Machine-learning estimates, not calculations

- orthorhombic MoP$_2$(010) on an orthorhombic TaNi$_3$(001) substrate: ML-estimated r2SCAN+rVV10 work of separation 3.3 J/m²
- δ-Ni$_2$Si(001) on a cubic Cu$_3$Au(100) substrate: ML-estimated r2SCAN+rVV10 work of separation 3.4 J/m²
- cubic LaS(100) on a trigonal CaMg$_2$N$_2$(0001) substrate: ML-estimated r2SCAN+rVV10 (remark: this method failed a lab check: work of separation) work of separation 0.9 J/m²
- cubic C(100) on a rhombohedral Sb$_2$Te$_3$(0001) substrate: ML-estimated r2SCAN+rVV10 work of separation 0.6 J/m²
- Fm-3m Li2Te(111) on P-3m1 BaMg2As2(0001): ML-estimated r2SCAN+rVV10 work of separation 1.1 J/m²
- cubic V$_3$Sn(110) on a trigonal TiTe$_2$(0001) substrate: ML-estimated r2SCAN+rVV10 work of separation 2.4 J/m²
- cubic Co$_2$MnGa(110) on a WC-type MoP(10$\bar{1}$0) substrate: ML-estimated r2SCAN+rVV10 work of separation 3.5 J/m²
- tetragonal SrGa$_4$(112) on a cubic LaRu$_2$(100) substrate: ML-estimated r2SCAN+rVV10 work of separation 2.4 J/m²
- Fm-3m AgBr(100) on F-43m CdS(110): ML-estimated r2SCAN+rVV10 work of separation 0.7 J/m²
- rhombohedral Bi$_2$Se$_3$(0001) on an orthorhombic NaAlF$_4$(010) substrate: ML-estimated r2SCAN+rVV10 work of separation 0.2 J/m²
- tetragonal Nb$_4$O$_5$(201) on a cubic Mg$_2$Ge(110) substrate: ML-estimated r2SCAN+rVV10 (remark: this method failed a lab check: work of separation) work of separation 1.6 J/m²
- Fm-3m Cu(110) on P63/mmc MnAs(10-11): ML-estimated r2SCAN+rVV10 work of separation 2.3 J/m²
- tetragonal TaTe$_4$(100) on a monoclinic Ag$_2$SiS$_3$(001) substrate: ML-estimated r2SCAN+rVV10 (remark: this method failed a lab check: work of separation) work of separation 0.4 J/m²
- tetragonal Cr$_5$B$_3$(001) on a cubic Si(100) substrate: ML-estimated r2SCAN+rVV10 (remark: this method failed a lab check: work of separation) work of separation 4.9 J/m²
- monoclinic Pt$_3$Si(11$\bar{1}$) on a rhombohedral ZnSnF$_6$(01$\bar{1}$2) substrate: ML-estimated r2SCAN+rVV10 (remark: this method failed a lab check: work of separation) work of separation 0.5 J/m²
- Pm-3m SrTl(110) on R-3m NaErS2(10-14): ML-estimated r2SCAN+rVV10 (remark: this method failed a lab check: work of separation) work of separation 0.9 J/m²